According to ML-DFT (r2SCAN), ordered MnSb$_{0.5}$P$_{0.5}$ in P$\bar{6}$m2, no. 187 has a Debye-averaged speed of sound of 2.79 km s⁻¹. According to ML-DFT (r2SCAN), CaPd$_2$In in P6$_3$/mmc, no. 194 has an optical absorption per unit volume of a small spherical particle in water between 700 and 1350 nm of 4.84 μm²/μm³.